Machine-learning estimates (not simulated directly):

| Crystal | Space group | Theory | Result |
|---|---|---|---|
| Mg2Zn2NiPt | Cmm2 | ML-r²SCAN | interband ε2 (1 eV) 40.8 |
| Ir2Y | P6_3/mmc | ML-r²SCAN | elastic constant (C13) 141 GPa |
| ZrBMo6WN9 | R-3 | ML-r²SCAN | mean sound speed 4.90 km/s |
| Ag2Pt7Y3 | R-3m | ML-r²SCAN | permittivity at 633 nm (ε2) 24.1 |